crystal	symmetry	theory	total IR intensity [km/mol]
Li₂CBr₆	P4/mnc, #128	ML-r2SCAN+rVV10 and r2SCAN	2887
Nb2Co2AlTe	I-42d	ML-DFT-r2SCAN	4515
ZnMn(SeO4)2	I-4m2	ML-r2SCAN+U+rVV10 and HSE06	6029
Ag₂ZnHoF₇	Imma, #74	ML-DFT-r2SCAN	2361
Be3Cd3Se2S4	P-1	ML-DFT-r2SCAN	5066
KDy₄B₂SbO₁₂	P-1, #2	ML-DFT-r2SCAN	15519
praseodymium oxytelluride (Pr₂O₂Te)	P-3m1, #164	ML-DFT-r2SCAN	3969
RaBe4Zn3O8	I41md	ML-DFT-r2SCAN	11457